Compound	Space group	Method	Result
orthorhombic CaAcAsH2	Cmcm, #63	ML-r2SCAN with spin–orbit coupling	CB spin splitting 0.0 meV
triclinic Mn12H18Br4	P-1, #2	ML-r2SCAN+rVV10	m_h* along c 3.9 m0